Machine-learning estimates, not calculations

{"formula": "tetragonal TiAl (110)/tetragonal Ga2Te5 (101) junction", "xc": "surrogate r²SCAN+rVV10", "remark": "this method failed a lab check: work of separation", "work per unit area to separate the interface into two free surfaces [J m⁻²]": 1.8}
{"formula": "monoclinic ZnAs2 (100)/orthorhombic Rb2Se3 (010) junction", "xc": "surrogate r²SCAN+rVV10", "work per unit area to separate the interface into two free surfaces [J m⁻²]": 0.43}
{"formula": "cubic ScPd3 (100)/fluorite-type NiSi2 (110) junction", "xc": "surrogate r²SCAN+rVV10", "work per unit area to separate the interface into two free surfaces [J m⁻²]": 3.32}
{"formula": "rhombohedral Ni3S2 (21-31)/tetragonal BaTe3 (101) junction", "xc": "surrogate r²SCAN+rVV10", "remark": "this method failed a lab check: work of separation", "work per unit area to separate the interface into two free surfaces [J m⁻²]": 0.66}